Within ML-r2SCAN+rVV10, rhombohedral Ce8In2Ge5Te19 (space group R-3m) is found to have a density of 5.9 g/cm³.
Within ML-r²SCAN, tetragonal Li2LaInSe4 (space group I-42m) is found to have a density of 5.0 g/cm³.